Ga$_2$SeS$_2$ [P4/mmm]
functional: ML-r2SCAN with spin–orbit coupling
E$_g$ (r2SCAN+SOC): 1.90 eV

Ir$_5$La$_2$V [Fmm2]
functional: ML-DFT-r2SCAN
cohesive energy: 6.67 eV atom⁻¹

Hf4BN2 [Cmcm]
functional: ML-DFT-r2SCAN
D(E$_F$): 0.301 per eV per atom

EuSi$_4$Sn$_3$IrPt [P4/nmm]
functional: ML-DFT-r2SCAN
speed of sound (longitudinal): 4.52 km s⁻¹